Machine-learning estimates, not calculations

- m-HfO₂, La–Ni defect pair (La_Hf–Niᵢ): surrogate HSE06 E_bind ((La_Hf–Niᵢ)[+2] formed from La_Hf[-1] + Niᵢ[+3], energy cost of separating the pair) 1.02 eV
- wurtzite AlN (space group P63mc), Si on N's site next to Zn on Al's site: ML-HSE06 E_bind ((Si_N–Zn_Al)[+2] formed from Si_N[+2] + Zn_Al[0], energy cost of separating the pair) 2.99 eV
- SiO2 (space group P3221), F migration by the vacancy mechanism, α-quartz, on O's site, paired with a vacancy of O, charge +3: ML-estimated r2SCAN migration barrier 3.16 eV
- zinc-blende GaAs (space group F-43m), Ca on Ga's site next to In on Ga's site: surrogate HSE06 E_bind (neutral defects, energy cost of separating the pair) -0.05 eV
- monoclinic ZrO₂ (space group P2₁/c, no. 14), K–Li defect pair (Kᵢ–Liᵢ): ML-estimated HSE06 E_bind ((Kᵢ–Liᵢ)[0] formed from Kᵢ[+1] + Liᵢ[-1], energy cost of separating the pair) 0.56 eV
- bixbyite In₂O₃, F–C defect pair (F_O–Cᵢ): estimated HSE06 (remark: shallow levels aren't counted) (+1/+3) level relative to the valence band maximum 1.98 eV
- cubic diamond (C), Li–Ni defect pair (Liᵢ–Niᵢ): estimated HSE06 (remark: shallow levels aren't counted) (0/+1) level relative to the valence band maximum 3.08 eV
- 4H-SiC (space group P6₃mc, no. 186), Cl–H defect pair (Clᵢ–Hᵢ): surrogate HSE06 (remark: shallow levels aren't counted) (-2/0) level relative to the valence band maximum 3.09 eV
- diamond cubic Si (space group Fd3̄m, no. 227), Ag–As defect pair (Ag_Si–As_Si): ML-estimated HSE06 E_bind ((Ag_Si–As_Si)[0] formed from Ag_Si[-1] + As_Si[+1], energy cost of separating the pair) 1.06 eV
- MgO (space group Fm-3m), C migration by the vacancy mechanism, rock-salt, on O's site, paired with a vacancy of O, charge +2: ML-predicted HSE06 migration barrier 2.88 eV
- zinc-blende BN, S–Sb defect pair (S_N–Sb_B): surrogate HSE06 E_bind (E_F at midgap, energy cost of separating the pair) -1.77 eV
- sapphire (Al₂O₃), Ca–F defect pair (Ca_Al–Fᵢ): ML-estimated HSE06 (remark: shallow levels aren't counted) (0/+1) level relative to the valence band maximum 0.57 eV
- wurtzite GaN (space group P6₃mc, no. 186), Y–F defect pair (Y_Ga–Fᵢ): ML-estimated HSE06 (remark: shallow levels aren't counted) (0/+1) level relative to the valence band maximum 0.62 eV
- tungstenite (WS₂) (space group P6₃/mmc, no. 194), B–Be defect pair (B_W–Be_W): estimated HSE06 (remark: shallow levels aren't counted) (-1/0) level relative to the valence band maximum 0.31 eV
- ordered Hf₀.₅Zr₀.₅O₂ (space group Pc, no. 7), Ta–Ta defect pair (Ta_Hf–Ta_Zr), an ordered alloy: estimated HSE06 E_bind ((Ta_Hf–Ta_Zr)[-3] formed from Ta_Hf[-3] + Ta_Zr[0], energy cost of separating the pair) 0.56 eV
- rhombohedral LaAlO₃, Sc–Sc defect pair (Sc_Al–Sc_La): ML-predicted HSE06 E_bind ((Sc_Al–Sc_La)[0] formed from Sc_Al[0] + Sc_La[0], energy cost of separating the pair) 0.22 eV